ML estimates for known or invented materials (not calculations):

ML-r2SCAN+D3 run on amorphous As10Y22Ga29S39 (remark: a learned potential made the glass) finished: formation energy = -1.21 eV/atom
ML-r2SCAN+D3 run on melt-quenched amorphous SiTeSeS (atomic ratio Si:Te:Se:S = 50:19:27:4) (remark: a learned potential made the glass) finished: formation energy = -0.18 eV/atom